Surrogate-model predictions

Formula & Method & Remark & Work of separation [J/m²] \\
\hline
Im-3m W(110) on Fm-3m InTe(100) & ML-r2SCAN+rVV10 & - & 2.3 \\
tetragonal Ti$_{5}$Te$_{4}$(100)/cubic Ba$_{3}$SnO(111) & ML-r2SCAN+rVV10 & - & 0.9 \\
monoclinic Ta$_{2}$Se$_{3}$(10-1)/hexagonal TiSe(10-10) & ML-r2SCAN+rVV10 & - & 0.4 \\
orthorhombic V$_{3}$B$_{4}$(001)/SiO$_{2}$(001) (I-42d) & ML-r2SCAN+rVV10 & this method failed a lab check: work of separation & 2.3 \\
cubic PrMg$_{2}$(100)/orthorhombic PtSi(100) & ML-r2SCAN+rVV10 & - & 3.2 \\
tetragonal In(001)/tetragonal HfSiS(001) & ML-r2SCAN+rVV10 & - & 0.4 \\
rhombohedral BaTiF$_{6}$(11-20)/orthorhombic Ag$_{2}$GeS$_{3}$(100) & ML-r2SCAN+rVV10 & - & 0.2 \\
Pt(001)/TaN(001) (rock salt structure) & ML-r2SCAN+rVV10 & this method has passed no lab check, and failed one on pairs that react & 4.5 \\